Machine-learning estimates, not calculations

ML-DFT-HSE06 predicts that diffusion of interstitial bromine in α-quartz GeO₂ (No. 152) (q=+3) has a migration barrier of 0.99 eV.